Estimates, from a fitted model

compound | ML-estimated thermal conductivity [W/(m K)]
ZrBr4 (zirconium tetrabromide) is 0.93
Ca3Cl8Hg is 0.92
AgBiBr6Rb2 is 0.366
Ba2Te3 is 0.92
As2Mg2V is 3.66
Ta0.33Nb0.67C is 49.6
Ag2MgS2 is 0.63
Cr4KSb12 is 1.96
Ca6ClH3O10 is 2.33
In4GeS3.96O0.04 is 1.15
EuSV is 3.61
B3O5 is 11.0
Cd0.8Be0.2Te is 1.76
MgCrSe is 4.29
BeGeP2 is 56
BiCaPt is 13.6
B5GdO11Zn2 is 4.70
TbSc0.57Hf0.03Sb2 is 10.5
Cs5O23Ta21 is 7.7
YMnSb is 2.86
Dy2Zr2Ir3O13 is 3.50
BiHfNi is 11.7
Si0.97Ge0.03 is 48.5
cubic Mg2Ge0.11Si0.89 (Fm-3m, no. 225) is 4.54
tetragonal Cu3Sb0.97Bi0.03S4 (I-42m, no. 121) is 3.06
cubic PtBr (platinum monobromide) (F-43m, no. 216) is 13.3
hexagonal Ba6In5Ir12 (P63/mcm, no. 193) is 5.9
Rb2Se3Si is 0.75
Cr3InS6 is 2.49
O6Se4SrY6 is 3.42
LaOSbTe2 is 1.19
AlCoPr is 6.6